Estimated by a model fitted to DFT

We ran ML-predicted HSE06 on the C_N-Re_Al pair in 2H-AlN (remark: shallow levels aren't counted) and found that its transition level below conduction band (-1/-2) is 0.12 eV.
When C(i)^-1 in zinc-blende AlAs is calculated with ML-r2SCAN, the migration enthalpy is 1.01 eV.
When carbon at an oxygen site next to nitrogen in place of one oxygen atom in bixbyite Sc2O3 is calculated with estimated HSE06, the defect-pair binding energy for C_O(+6) + N_O(+1) → C_O–N_O(+7) is -0.2 eV.
We ran ML-estimated HSE06 on the Ag_W-Mg_W pair in 2H-WSe2 (P63/mmc) (remark: shallow levels aren't counted) and found that its thermodynamic +1/0 level above the valence band is 0.01 eV.
We ran ML-r2SCAN on nickel migration by the vacancy mechanism in Al2O3 (R-3c) (corundum, on Al's site, paired with a vacancy of Al, charge -2) and found that its activation energy for migration is 2.49 eV.
When the first-neighbour pair formed by the F interstitial and Y on the Ga sublattice in wurtzite GaN is calculated with ML-HSE06 (remark: shallow levels aren't counted), the (+1/0) level measured from the valence band maximum is 0.62 eV.
We ran surrogate HSE06 on the Nb_Hf-F_i complex in monoclinic HfO2 and found that its E_B (neutral) is 2.83 eV.
When one Sc atom in place of a host C atom as a nearest neighbour of substitutional C on the Si site in 4H-SiC is calculated with estimated HSE06, the binding energy (positive if they attract) (C_Si(0) + Sc_C(0) → C_Si–Sc_C(0)) is 2.37 eV.